Estimates, from a fitted model

Columns: ML-estimated shear modulus [GPa]; ML-estimated thermal conductivity k [W/(m K)]; ML-estimated hardness [GPa]; ML-estimated Debye temperature [K]; ML-estimated atomic volume Ω [Å³]
Ca2GeNi9: 58 23.5 5.4 381 13.84
La(HTa)3: 65 15.9 6.7 304 13.87
Zr6C5: 140 32.5 16.5 618 14.00
Ce4.45LaB0.55: 16 5.6 0.79 145 31.0
YbPd0.95As0.05: 26 20.4 1.93 182 20.5
Sc2Ho3: 27 10.0 0.66 214 28.7
ordered Ta0.5Nb0.5FeO4: 79 3.50 8.6 502 11.20
Zr1.1Ni2Sn1.9 [P42/mnm, #136]: 59 15.7 6.4 323 17.15
K2LiInSb2 [Cmce]: 15 1.28 1.87 204 31.2
CoInRh: 53 16.8 4.02 272 14.81
Sm2CaIn2Se7: 24 0.67 2.73 218 26.0
Br2K2OTl: 7.9 0.53 0.65 139 29.9
Ti0.1Zr0.9N0.94: 160 52 21.0 586 11.90
SrPr2Al2O7 [I4/mmm]: 110 3.83 12.3 571 11.83
K2TeC2: 11 2.43 1.54 200 26.9
Ta5GeB2: 160 25.8 20.0 417 14.10
Si2CS: 42 39.0 8.4 464 15.54
ZrIrMn [P63/mmc, #194]: 79 8.5 9.3 325 16.34
Zr0.91Cd0.09O2: 80 3.76 11.4 530 11.67
Ca11Sb9Ni: 25 1.16 2.82 249 29.5
EuFeGe3: 45 8.7 3.82 281 18.83
BaTl2O4: 36 1.80 3.72 248 15.74
Al5Si3: 38 46.5 4.71 462 18.01
CdIn2SiAs4: 31 4.04 4.92 254 25.6